ML estimates for real and hypothetical materials

SrNa2AuO2 (Pnnm)
functional: ML-r²SCAN
remark: without LO-TO splitting
highest Γ-point phonon frequency: 552 1/cm